Output of a DFT surrogate for real and hypothetical materials.

Within an ML model of a learned potential, a-As23Ge25Se5Te47 is found to have a density of 5.09 g cm⁻³.